{"compound": "In2Ag9Zr", "space_group": "R-3m", "system": "In_Zr + Zr_In antisite pair, charge: 0", "method": "ML-DFT-r2SCAN", "energy required to interchange two atoms on nearby lattice sites [eV]": 0.47}
{"compound": "AgSi2As3", "space_group": "Cc", "system": "Si_Ag + Ag_Si antisite pair, charge: 0", "method": "ML-DFT-r2SCAN", "energy required to interchange two atoms on nearby lattice sites [eV]": 1.31}
{"compound": "Sr2CdSnS4", "space_group": "I-42m", "system": "Cd and Sr on each other's sites, charge: 0", "method": "ML-DFT-r2SCAN", "energy required to interchange two atoms on nearby lattice sites [eV]": 0.72}
{"compound": "Zn4LaCa3", "space_group": "P4/mmm", "system": "La_Zn + Zn_La antisite pair, charge: 0", "method": "ML-DFT-r2SCAN", "energy required to interchange two atoms on nearby lattice sites [eV]": 1.69}
{"compound": "InRhSb2", "space_group": "C2/c", "system": "Rh_Sb + Sb_Rh antisite pair, charge: 0", "method": "ML-DFT-r2SCAN", "energy required to interchange two atoms on nearby lattice sites [eV]": 2.59}
{"compound": "Sn2Al3MnZr3", "space_group": "P-62m", "system": "Al_Sn + Sn_Al antisite pair, charge: 0", "method": "ML-DFT-r2SCAN", "energy required to interchange two atoms on nearby lattice sites [eV]": 0.50}
{"compound": "Zn2SrSb2", "space_group": "R3m", "system": "Zn_Sb + Sb_Zn antisite pair, charge: 0", "method": "ML-DFT-r2SCAN", "energy required to interchange two atoms on nearby lattice sites [eV]": 2.64}
{"compound": "InZrNi2", "space_group": "Fm-3m", "system": "In_Ni + Ni_In antisite pair, charge: 0", "method": "ML-DFT-r2SCAN", "energy required to interchange two atoms on nearby lattice sites [eV]": 1.85}
{"compound": "Co2Ti4Ge3", "space_group": "Amm2", "system": "Ti_Ge + Ge_Ti antisite pair, charge: 0", "method": "ML-DFT-r2SCAN", "energy required to interchange two atoms on nearby lattice sites [eV]": 2.20}
{"compound": "SiSe2", "space_group": "P21/c", "system": "Se_Si + Si_Se antisite pair, charge: 0", "method": "ML-r2SCAN+rVV10", "energy required to interchange two atoms on nearby lattice sites [eV]": 4.31}
{"compound": "Bi4SnHf3Cs", "space_group": "R3m", "system": "Sn_Hf + Hf_Sn antisite pair, charge: 0", "method": "ML-DFT-r2SCAN", "energy required to interchange two atoms on nearby lattice sites [eV]": 1.72}
{"compound": "IrFe2Ti", "space_group": "F-43m", "system": "Fe_Ir + Ir_Fe antisite pair, charge: 0", "method": "ML-DFT-r2SCAN", "energy required to interchange two atoms on nearby lattice sites [eV]": 0.10}